Estimated by a model fitted to DFT

According to estimated HSE06, O-site N neighboring Si-site Be (N_O–Be_Si) in α-quartz silica (remark: shallow levels aren't counted) has a charge-state transition level (2−/−) referenced to the VBM of 4.77 eV.